| Compound | Space group | Case | Theory | Formation energy of a pair of neighbouring anti-site defects [eV] |
|---|---|---|---|---|
| Y2Ni2Si | C2/c | Y and Ni on each other's sites, charge: 0 | ML-r²SCAN | 3.00 |
| trigonal Ni2Cr2Se5 | P3, #143 | single Cr ↔ Se site swap, charge: 0 | ML-r²SCAN+rVV10 | 4.51 |
| monoclinic Lu2PdInO6 | P21/c, #14 | single In ↔ Pd site swap, charge: 0 | ML-r²SCAN | -0.18 |
| monoclinic InGa2As3 | Cc, #9 | single Ga ↔ In site swap, charge: 0 | ML-r²SCAN+rVV10 | -0.04 |
| tetragonal Y2AuZn4Ru3 | P-4m2, #115 | single Ru ↔ Zn site swap, charge: 0 | ML-r²SCAN | 0.18 |
| tetragonal Rb2GeTe5 | I4/mcm, #140 | single Ge ↔ Rb site swap, charge: 0 | ML-r²SCAN+rVV10 | 2.02 |
| orthorhombic Cu2Sc2O5 | Pna21, #33 | single Cu ↔ Sc site swap, charge: 0 | ML-r²SCAN | 1.33 |
| monoclinic C10H14Cl4HgB4 | C2/c, #15 | single Cl ↔ B site swap, charge: 0 | ML-r²SCAN+rVV10 | 3.96 |